# A fitted model's guesses for possibly hypothetical materials

Crystal; Method; Remark; Work of separation [J/m²]
bilayer NbRuTe4; ML-r2SCAN+rVV10; this method failed a lab check; 0.37
bilayer CuAlP2Se6; ML-r2SCAN+rVV10; this method failed a lab check; 0.27